Estimates, from a fitted model

# ML-estimated direct gap [eV]; ML-estimated ΔH_f [eV/atom]; ML-estimated Young's modulus [GPa]; ML-estimated energy gap [electron-volts]
Cs2AgBiBr3.8I2.2 2.38 -1.16 22.4 2.2
SrTmMnSe3 1.98 -1.76 67 1.7
Rb2In2OS3 3.31 -1.27 36.9 3.0
BaSe0.95S0.05 3.37 -2.33 58 3.4
K0.7Cs0.3B5.67 (Pm-3m, no. 221) 1.45 -0.15 239 2.0
Ag3SeS4 (Pmn2_1, no. 31) 1.79 -0.09 30.1 1.7
InP0.987Bi0.013 1.47 -0.34 84 1.3
InSiS (Pnna, no. 52) 2.28 -0.51 57 1.7
LiK2As (Cmcm, no. 63) 1.59 -0.56 24.4 1.2
SrDyAgSe3 2.40 -1.69 68 2.1
Eu2BiNbO6 1.81 -2.80 142 1.9
V2Tl4S11 1.86 -0.49 27.2 1.5
EuCeAgS3 1.77 -1.89 73 1.9
As3NaSe5 1.54 -0.33 28.3 1.7
Zn6In6Ag4S17 2.32 -0.72 58 2.2
Si0.023B0.023Ge0.945Sn0.009 0.81 0.02 109 0.63
SrPSe2 2.08 -1.18 47.9 1.9
FeGeTe3 0.51 -0.18 43.3 0.44
Ce2BeSiAs4 1.00 -0.93 98 0.8
Cs2KBiBr2.6I3.4 2.78 -1.32 16.5 2.2
K3Zr3Ni2Ag3O11 3.06 -2.16 104 2.5
Al2NbO6 4.56 -3.17 314 4.4
Ge2H6Te 3.65 0.08 16.2 3.5